Source of all values: a machine-learned model estimating the named method's output, not calculations or measurements. Some random noise has been added.

This section concerns F at an interstitial site at the YIn/Si(111) interface (remark: an idealized interface), whose segregation energy (dopant energy at the best interface site minus that inside the semiconductor) in ML-predicted r2SCAN is -3.5 eV.
Entry for the TaB2/Si(001) heterointerface hosting the F_i defect (remark: an idealized interface): ML-predicted r2SCAN interfacial segregation energy (energy at the preferred interface site, taking the semiconductor interior as zero) = -1.8 eV.
As for an interface between amorphous Hf0.5Zr0.5O1.45N0.36 and Si(001) containing the Pd interstitial (remark: an idealized interface; a learned potential made the glass), the minimum segregation energy (interface minus semiconductor interior, at the most favourable site) with ML-predicted r2SCAN comes out at -0.3 eV.
Q: What is the ML-predicted r2SCAN best-site segregation energy for an interface between ZrVSi and Si(110) containing Sn on a host lattice site (remark: an idealized interface)? A: -0.13 eV.
Within the ML-predicted r2SCAN approximation, the minimum segregation energy (interface minus semiconductor interior, at the most favourable site) for substitutional B on the Si site at the interface between Nb3Ge and SiGe(110) (remark: an idealized interface) takes the value about -0.6 eV.
The ML-predicted r2SCAN result for the dopant segregation energy (positive if the dopant prefers the semiconductor interior to every interface site) of N occupying one Si site at the interface of IrGa on Si(110) (remark: an idealized interface) is -2.5 eV.
Density functional theory with ML-predicted r2SCAN puts the interfacial dopant segregation energy for Ag at an interstitial site at the boundary between Ge(110) and a film of Sb (remark: an idealized interface) at -2.6 eV.
The dopant segregation energy (positive if the dopant prefers the semiconductor interior to every interface site) obtained with ML-predicted r2SCAN for the Hf_i defect located at the SiGe(001)/amorphous Nb0.9Ti0.1O2.45 boundary (remark: an idealized interface; a learned potential made the glass) is about -6.2 eV.
